Values estimated by a neural network for real and hypothetical materials:

[ML-r2SCAN shifted to the HSE06 gap] InGa15GeAs17 [Pnma, #62]: efficiency of an ideal solar cell 0.5 μm thick by direct absorption = 10 %
[ML-r2SCAN shifted to the HSE06 gap] C17H20N2 [P321, #150]: efficiency of an ideal solar cell 0.5 μm thick by direct absorption = 0 %